In place of calculations or measurements, all entries below give a machine-learned model's estimate of what the named method would yield. Some random noise has been added.

What does ML-HSE06 give for the neutral complex binding energy of Cu occupying one Ca site and interstitial Cr in adjacent positions in the fluorite CaF2 lattice? 7.0 eV.
As for Ni at a site normally held by Si as a nearest neighbour of Re occupying one Si site in orthorhombic Si2N2O, the pair dissociation energy (energy needed to split the neutral pair into isolated neutral defects) with ML-HSE06 comes out at 3.3 eV.
Estimated defect-defect binding energy for one Ti atom adsorbed on the sheet immediately neighbouring an added Pt atom on top of the layer in monolayer MoS2 (remark: all defects neutral) (ML-HSE06): 3.1 eV.
Question: For the Fe_i defect as a nearest neighbour of one Mn atom in an interstitial position in zinc-blende ZnSe, what is the binding energy (cost of moving the two defects far apart, all species neutral) in ML-HSE06? Answer: about 2.32 eV.
With ML-r2SCAN, the segregation energy (final minus initial energy as the dopant leaves the semiconductor interior for the best interface site) for S substituting for Si at the PdSn3/Si(110) interface (remark: an idealized interface) is -2.8 eV.
[ML-r2SCAN] The relaxed film-substrate work of separation for Tl(0001) bonded to Mo2C(110) (ζ-Fe2N structure) with 9.2e14 B atoms per square centimetre in between (remark: not checked against measurements) is 1.1 J/m².
The value we adopt for the ML-HSE06 interstitial trapping energy (energy before capture minus energy after, neutral charge states throughout) of the Ta interstitial added to a dopant-vacancy complex of composition In4V in Ge (Fd-3m) is 1.5 eV.
The ML-HSE06 functional places the neutral binding energy (referenced to the two isolated neutral defects, positive if pairing is favoured) for the first-neighbour pair formed by the Se-on-Ge substitution and one W atom in place of a host Ge atom in Ge at 1.7 eV.
This section concerns one Sc atom in an interstitial position in the interfacial region of HfW2/Si(110) (remark: an idealized interface), whose minimum segregation energy (interface minus semiconductor interior, at the most favourable site) in ML-r2SCAN is -1.52 eV.
ML-HSE06 sequential binding energy (energy with which the preformed neutral cluster holds one further neutral interstitial) for the defect in Si (Fd-3m) made by adding Na at an interstitial site to the vacancy-centred Ga2V cluster: about 2.47 eV.
Note on the interface between Ba(110) and TaN-ended Ta2N(10-11) (ε-Fe2N structure) containing a sheet density of 1.3e15 N atoms per cm² (remark: not checked against measurements): work of adhesion (energy per area to part the interface into relaxed surfaces, leaving the impurity where the energy is lower) with ML-r2SCAN is 1.83 J/m2.
At the ML-HSE06 level, the neutral complex binding energy for As substituting for Hf directly beside Ti on the Hf sublattice in hafnon, HfSiO4 is 1.11 eV.
The ML-HSE06 functional places the neutral-pair binding energy (positive when the pair is more stable than its separate neutral parts) for the Cu monovacancy and an extra Li atom between lattice sites on neighbouring sites in Cu2O at about 3.7 eV.
For bixbyite-type Sc2O3(110) coated with Au(111), with an amount of Cl equivalent to 1/3 ML at the boundary (remark: this method failed a lab check: a work of adhesion's change between two substrates), the work of separation after relaxation expected from ML-r2SCAN+rVV10 is 0.7 J/m².
System: one Li atom in an interstitial position held at the Ga4V complex in germanium; functional: ML-HSE06; trapping energy (energy released when the neutral cluster binds one more neutral interstitial): 1.1 eV.
For a system consisting of a pair of adjacent defects in ZrSiO4 comprising one Pd atom in place of a host Si atom and Nb at an interstitial site, the ML-HSE06 pairing energy (isolated neutral defects minus neutral pair, positive if bound) is 9.6 eV.
Using ML-HSE06, we find that the neutral binding energy (referenced to the two isolated neutral defects, positive if pairing is favoured) for the nearest-neighbour configuration of Zr at an interstitial site and the N-on-O substitution in litharge-type SnO is about 1.12 eV.
